These calculated values have been blurred a little, so none is exact.

Density functional theory with approximate HSE06 + spin-orbit coupling puts the valence band offset Ev(Cd0.375Mg0.625Se) − Ev(Zn0.3125Mg0.6875Se) for Cd0.375Mg0.625Se/Zn0.3125Mg0.6875Se on InP(001) at 0.02 eV.
Method: approximate HSE06 + spin-orbit coupling; property: valence band offset Ev(In0.5625Al0.4375As0.6875Sb0.3125) − Ev(In0.25Al0.125Ga0.625As0.1875Sb0.8125); structure: In0.5625Al0.4375As0.6875Sb0.3125/In0.25Al0.125Ga0.625As0.1875Sb0.8125 on InAs(110); value: about -0.65 eV.
Within approximate HSE06 + spin-orbit coupling, the valence band offset Ev(In0.0625Al0.8125Ga0.125P) − Ev(AlP) for In0.0625Al0.8125Ga0.125P/AlP on GaP(110) comes to about 0.12 eV.
Property: valence band offset Ev(GaAs) − Ev(In0.1875Al0.8125P); system: the GaAs/InAlP (18.75% In) interface, strained to GaAs (001); approximate HSE06 + spin-orbit coupling value: about 1.1 eV.
Here the valence band offset Ev(In0.125Al0.6875Ga0.1875Sb) − Ev(AlAs0.375Sb0.625) for the In0.125Al0.6875Ga0.1875Sb/AlAsSb (62.5% Sb) interface, strained to GaSb (110) is given by approximate HSE06 + spin-orbit coupling as 0.46 eV.
For the InAlAs (62.5% In)/In0.5Ga0.5As0.625Sb0.375 interface, strained to InP (001), the approximate HSE06 + spin-orbit coupling valence band offset Ev(In0.625Al0.375As) − Ev(In0.5Ga0.5As0.625Sb0.375) is about -0.75 eV.
For the valence band offset Ev(Na0.5Ag0.5NbO3) − Ev(LaAlO3) for the Na0.5Ag0.5NbO3/LaAlO3 interface, strained to Na0.5Ag0.5NbO3 (001), the approximate dielectric-dependent hybrid + spin-orbit coupling value is about 0.51 eV.
Checked the approximate HSE06 + spin-orbit coupling valence band offset Ev(CdS0.0625Te0.9375) − Ev(Cd0.1875Mg0.8125Te) for the CdSTe (93.75% Te)/CdMgTe (18.75% Cd) interface, strained to CdTe (001) and got about 0.45 eV.
In approximate HSE06 + spin-orbit coupling, the valence band offset Ev(Si0.875Ge0.125) − Ev(Si0.9375Sn0.0625) associated with Si0.875Ge0.125/Si0.9375Sn0.0625 on Si0.75Ge0.25(001) is about -0.05 eV.
With the approximate HSE06 + spin-orbit coupling functional, the valence band offset Ev(Hg0.1875Mg0.8125S) − Ev(ZnSe) for the HgMgS (18.75% Hg)/ZnSe interface, strained to ZnSe (001) works out to about -1.02 eV.
For a system consisting of In0.5625Al0.4375As0.3125P0.6875/In0.6875Ga0.3125P on InP(001), the approximate HSE06 + spin-orbit coupling valence band offset Ev(In0.5625Al0.4375As0.3125P0.6875) − Ev(In0.6875Ga0.3125P) is about -0.26 eV.
Approximate dielectric-dependent hybrid + spin-orbit coupling predicts the valence band offset Ev(SrZr0.5Ti0.5O3) − Ev(BiInO3) for SrZr0.5Ti0.5O3/BiInO3 on SrZr0.5Ti0.5O3(001) to be -1.1 eV.
Evaluating the valence band offset Ev(MgS0.875Te0.125) − Ev(Ge) for the MgSTe (12.5% Te)/Ge interface, strained to GaAs (110) with approximate HSE06 + spin-orbit coupling gives about -2.2 eV.
System: GaSb/Cd0.0625Mg0.9375S0.5Te0.5 on GaSb(110); functional: approximate HSE06 + spin-orbit coupling; valence band offset Ev(GaSb) − Ev(Cd0.0625Mg0.9375S0.5Te0.5): 1.72 eV.
Applied to the SiGe (25% Ge)/SiSn (6.25% Sn) interface, strained to Si (110), approximate HSE06 + spin-orbit coupling gives the valence band offset Ev(Si0.75Ge0.25) − Ev(Si0.9375Sn0.0625) as about 0.20 eV.
